Surrogate-model predictions for materials that may not exist

According to ML-r²SCAN with hybrid band edges, the interface between a-Sb0.9Ge0.1O2.45 and Ga2AsP (remark: a learned potential made the glass; this method failed a lab check) has an electron barrier of -0.9 eV.
According to ML-r²SCAN with hybrid band edges, the interface between a-Tb0.7Si0.3O1.41N0.16 and GaN (remark: a learned potential made the glass; this method failed a lab check; 4f levels left out) has an electron barrier of 2.0 eV.